Machine-learning estimates, not calculations

ML-estimated HSE gives a Be interstitial defect paired with La replacing Hf (Be<sub>i</sub>–La<sub>Hf</sub>) in monoclinic hafnium(IV) oxide (No. 14) (remark: shallow levels aren't counted) a trap level E<sub>t</sub> − E<sub>v</sub> (2+/1+) of 0.33 eV.